Estimated by a model fitted to DFT

rhombohedral LaAlO3 (R-3c), Cl_i defect in the first coordination shell of the O vacancy by ML-HSE06 (remark: shallow levels aren't counted) => +3/+2 ionization level above the VBM 1.57 eV